Machine-learning estimates, not calculations

At the ML-predicted HSE06 level, one As atom in place of a host Hf atom and one Ta atom in place of a host Hf atom side by side in monoclinic HfO2 [P21/c] (remark: shallow levels aren't counted) shows a ε(-2/-3) − E_V of 5.07 eV.